A fitted model's guesses for possibly hypothetical materials

formula	symmetry	case	theory	remark	result
monoclinic TbZn(C2O4)(SO4)·H2O	C2/m	-	ML-r2SCAN+rVV10	-	effective mass (holes) 5.8 mₑ
monoclinic AuLiF4	C2/c	hydrogen interstitial defect, at the chemical potential limit most favorable to the defect	ML-r2SCAN with HSE06 band edges	further charges may be stable	ΔH_f (E_F = E_VBM + E_g/2) 1.06 eV